# Predictions of a model fitted to DFT for possibly hypothetical materials (not calculations)

With ML-r2SCAN, we obtain for Hf9MnNb2In10Cu4 (Pmma) an estimated E_gap of 0.0 eV.
Calculations on tetragonal Sr2Pt6InSi (P4/mmm) with ML-r2SCAN yield an estimated E_gap of 0.0 eV.